ML estimates for known or invented materials:

Calculations on an isolated Ba impurity in bcc tantalum with ML-r2SCAN yield an E_sol relative to the pure solute element of 5.0 eV.
Calculations on cubic NaCl(100) deposited on orthorhombic BaTiO3(100), fit 2 with ML-r2SCAN+rVV10 with HSE06 band edges yield a valence band discontinuity ΔEv (positive if higher in NaCl) of 0.0 eV.
Calculations on Cr(110) in contact with Pd-terminated delafossite-type PdCoO2(0001) with ML-r2SCAN+rVV10 (remark: this method failed a lab check) yield a W_sep of 5.3 J/m².
With ML-r2SCAN+rVV10, we obtain for glassy Nb19.5Hf7.8Si2.7O69.9 (remark: a learned potential made the glass) a formation energy per atom of -3.1 eV/atom.
With ML-r2SCAN, we obtain for BaYCuSe3 in Cmcm an average electron effective mass of 0.6 m0.
Calculations on the (210) surface of ZnCo3Te4 in P-43m with ML-r2SCAN yield an ionization potential of 5.1 eV.
Calculations on La6IrAu2 in P21/c with ML-r2SCAN yield a bare plasma frequency ωpl of 1.8 eV.
Calculations on C16H16ClAsO3 in P21 with ML-r2SCAN+rVV10 yield a hole mass of 11 m0.
Calculations on Nb3Sb2Te5 in I-43m with ML-r2SCAN+rVV10, quasi-harmonic to first order yield a r²SCAN orientation-averaged coefficient of linear thermal expansion at room temperature of 8 ppm/K.
Calculations on Ta3In on amorphous SiO2 with ML-r2SCAN (remark: a learned potential made the glass) yield a rigid work of separation of 0.7 J/m².
Calculations on MgZr2Pt in P4mm with ML-r2SCAN (remark: without LO-TO splitting) yield a highest Γ-point phonon frequency of 257 1/cm.
With ML-r2SCAN+U, we obtain for Na3Ta4V2Ni2O19 in P1 an E_f of -2.5 eV/atom.
Calculations on amorphous Si16Se84 with ML-r2SCAN+rVV10 (remark: a learned potential made the glass) yield a formation energy per atom of -0.1 eV/atom.
Calculations on W(110) in contact with rock salt-type BaO(110) with ML-r2SCAN+rVV10 (remark: this method failed a lab check) yield a W_sep of 1.7 J/m².
With ML-r2SCAN, we obtain for one manganese and one zirconium atom with their lattice sites swapped in ZrMn3C in Pm-3m (charge: 0) an energy cost of swapping two nearby atoms of 1.9 eV.
Calculations on the a-SiO2/a-HfO2 heterostructure with a ternary oxide interlayer of 75 cation% Na and 25 cation% Y with ML-r2SCAN (remark: a learned potential made the glass; this method failed a lab check; the HfO2 is largely crystalline) yield a threshold voltage shift ΔVth of -1.36 V.
Calculations on the InGaP (In fraction 0.4375)/GaP heterojunction on Ge(110) with ML-HSE06 with spin–orbit coupling (remark: this method failed a lab check) yield a conduction band discontinuity ΔEc (positive if higher in GaP) of -0.1 eV.
Calculations on the TiN(110)–ML GaSe interface with ML-r2SCAN+rVV10 with HSE06 band edges (remark: this method failed a lab check) yield an n-SBH of 0.9 eV.
Calculations on TlTaF6 in R-3m with ML-r2SCAN+rVV10 (remark: without LO-TO splitting) yield a highest Γ-point phonon frequency of 694 1/cm.
Calculations on a dilute Ga solute in Bi in R-3m with ML-r2SCAN+rVV10 yield an E_sol relative to the pure solute element of 0.6 eV.
With ML-r2SCAN, we obtain for NaBaTiPaO6 (110) in F-43m an ionization potential of 6.2 eV.
Calculations on the a-SiO2/a-HfO2 heterostructure with a ternary oxide interlayer of 50 cation% Ba and 50 cation% Ta with ML-r2SCAN (remark: a learned potential made the glass; this method failed a lab check; the HfO2 is largely crystalline) yield a threshold voltage shift ΔVth of -0.78 V.
With an ML model of a learned potential, we obtain for glassy Ge19.65Al18.11Y0.77O49.18N12.29 a density of 3.6 g cm⁻³.
With ML-r2SCAN, we obtain for the crystalline IrNi/a-ZrO2 interface (remark: a learned potential made the glass) a rigid work of separation of 1.6 J/m².
Calculations on the (110) surface of CsKBr2F2 in I4mm with ML-r2SCAN yield an ionization potential of 5.9 eV.
Calculations on Nb6Si2B in Fmm2 with ML-r2SCAN (remark: without LO-TO splitting) yield a highest Γ-point phonon frequency of 550 1/cm.
Calculations on glassy La17.3Si16.1Y4.1O58.7N3.7 with ML-r2SCAN (remark: a learned potential made the glass) yield a predicted E_gap (incl. tail states) of 4.0 eV.
With ML-r2SCAN+U, we obtain for Ba3Mn2MoO9 in P-3m1 a bare plasma frequency ωpl of 0.9 eV.
With ML-r2SCAN, we obtain for Y7H2O7F5 in R3 a static dielectric constant κ of 13.
With ML-r2SCAN, we obtain for CuHgSbS4 in I-4 a lattice contribution to the thermal conductivity at room temperature (directional average, single isotope per element, r2SCAN + BTE) of 1.4 W m⁻¹ K⁻¹.
Calculations on Sm/ZnS(110) with ML-r2SCAN yield a specific interfacial energy of -4.1 J/m².
Calculations on Mo_Ba in Ba2Mo3O8 in P63mc with ML-HSE06 (remark: further charges may be stable) yield a transition level ε(+/0) measured from the VBM of 1.6 eV.